| Compound | Symmetry | System | Functional | Remark | Result |
|---|---|---|---|---|---|
| monoclinic As2 Ca1 O8 Zr1 | No. 12 | - | ML-r²SCAN | - | modulus of rigidity (G) 40.7 GPa |
| cubic Al2 O5 Ru2 Sr3 | No. 199 | temperature: 300 | ML-r²SCAN | - | direction-averaged phonon thermal conductivity of the isotopically pure crystal at room temperature from the Boltzmann transport equation with r2SCAN 2.41 W/(m K) |
| Re3Cu3As4 | R-3 | Cu vacancy, in the growth that favours it most | ML-r²SCAN with HSE06 band edges | further charges may be stable | defect formation energy at mid-gap 0.15 eV |
| a-Si₀.₇P₀.₁₈B₀.₁₂ | - | - | ML-r²SCAN | a learned potential made the glass | density (d) 3.61 g cm⁻³ |
| Ca2MnAs2 | Ibam | - | ML-r²SCAN | - | conduction-band effective mass 0.74 m0 |
| monoclinic Au2 Ba1 Ge1 S2 Se2 | No. 5 | - | ML-r²SCAN+rVV10 | - | conduction-band effective mass 0.39 m0 |
| amorphous In17Ca10Te73 | - | - | ML-r²SCAN+rVV10 | a learned potential made the glass | modulus of elasticity in tension 23.8 GPa |
| GaAs/Ge₀.₈₁₂₅Si₀.₁₈₇₅ heterostructure, strained to Si (110) | - | - | ML-HSE06 with spin–orbit coupling | this method failed a lab check | ΔEc (Si₀.₁₈₇₅Ge₀.₈₁₂₅ relative to GaAs) -0.19 eV |
| H in W at 700 K | - | - | ML-r²SCAN | - | ΔG_seg at grain boundaries -1.40 eV |
| orthorhombic CrB(010)/cubic Cu(111) | - | - | ML-r²SCAN+rVV10 | this method failed a lab check | interfacial work of separation 3.79 J/m2 |
| monoclinic Al2 Ca5 Ge10 Hf2 Pt3 Ru3 | No. 12 | - | ML-r²SCAN | - | modulus of rigidity (G) 57 GPa |
| triclinic In3 Ti1 Zn3 | No. 1 | - | ML-r²SCAN, quasi-harmonic to first order | - | average linear CTE at room temperature (r2SCAN) 17.3 ×10⁻⁶ K⁻¹ |